Machine-learning estimates, not calculations

compound  method  remark  result
Ce(001) on VSi-ended V₃Si(001) (A15 type)  estimated r2SCAN+rVV10  this method has passed no lab check, and failed one on pairs that react  ideal work of separation (W_sep) 3.07 J m⁻²
Sr(0001)/Cu₃Al(001)  estimated r2SCAN+rVV10  -  separation work 1.96 J m⁻²
Ti₂GaC(0001)/InI(010)  estimated r2SCAN+rVV10  this method failed a lab check: work of separation  separation work 1.92 J m⁻²
FePt(100)/Cu(111)  estimated r2SCAN+rVV10  -  separation work 3.44 J m⁻²
cubic TaN(100)/Ba₂BiSbO₆(011̄2)  estimated r2SCAN+rVV10  this method failed a lab check: work of separation  separation work 1.09 J m⁻²
NbAs(101)/MoGe₂(001)  estimated r2SCAN+rVV10  -  separation work 3.61 J m⁻²
HfSiS(001)/K₃AuO(110)  estimated r2SCAN+rVV10  this method failed a lab check: work of separation  separation work 0.32 J m⁻²
P3121 IrGe4(0001) on P63/mmc Mg(10-10)  estimated r2SCAN+rVV10  -  separation work 2.17 J m⁻²
Ir₃Ge₇(110)/SnS(100)  estimated r2SCAN+rVV10  this method failed a lab check: work of separation  separation work 0.89 J m⁻²
FeAl₃Si₂(100)/Mo₃B₂(100)  estimated r2SCAN+rVV10  -  separation work 4.18 J m⁻²
SnSe(010) [Cmcm]/NaBr(100)  estimated r2SCAN+rVV10  -  separation work 0.34 J m⁻²
trigonal Pr₂O₃(0001)/trigonal La₂O₃(011̄1)  estimated r2SCAN+rVV10  -  separation work 1.58 J m⁻²
Hf₂Si(101)/OsSb₂(010)  estimated r2SCAN+rVV10  this method failed a lab check: work of separation  separation work 2.49 J m⁻²
Co₂AlSi₂(112̄0)/Cu(111)  estimated r2SCAN+rVV10  -  separation work 3.26 J m⁻²
BaPd(010)/FeNi₃(100)  estimated r2SCAN+rVV10  -  separation work 1.83 J m⁻²
Os(0001) on N-ended Ta₂N(1̄21̄1) (ε-Fe2N type)  estimated r2SCAN+rVV10  this method has passed no lab check, and failed one on pairs that react  ideal work of separation (W_sep) 4.45 J m⁻²
ScB₂(101̄1)/AlB₂(101̄2)  estimated r2SCAN+rVV10  -  separation work 2.98 J m⁻²
TaIr₃(111)/cubic ZrO₂(111)  estimated r2SCAN+rVV10  this method failed a lab check: work of separation  separation work 1.67 J m⁻²
Zr(101̄0)/Y₄C₅(110)  estimated r2SCAN+rVV10  -  separation work 2.74 J m⁻²
CuAu₃(111)/WC(112̄0)  estimated r2SCAN+rVV10  -  separation work 3.32 J m⁻²
TiSb₂(101)/Ti₂GaN(101̄0)  estimated r2SCAN+rVV10  -  separation work 1.57 J m⁻²
RuAl(110)/HfB₁₂(110)  estimated r2SCAN+rVV10  -  separation work 5.28 J m⁻²
W(110) on YVO₄(100) (zircon type)  estimated r2SCAN+rVV10  this method failed a lab check: a work of adhesion's change between two substrates  ideal work of separation (W_sep) 1.4 J m⁻²
ZrRu(110)/CuAu(101)  estimated r2SCAN+rVV10  -  separation work 3.38 J m⁻²